Calculated results with some random noise added

tetragonal SnO, diffusion of interstitial Al, singly positive; approximate HSE06 hybrid DFT (remark: r2SCAN's barrier changed by +0.39 eV from the smaller supercell to the larger, so it may not be converged in the cell's size); migration barrier within the (0 0 1) plane: 1.88 eV
zinc-blende BAs, diffusion of interstitial Co, net charge 0, unpaired electrons: 1; approximate HSE06 hybrid DFT; 3D migration energy barrier E$_{m}$: 1.55 eV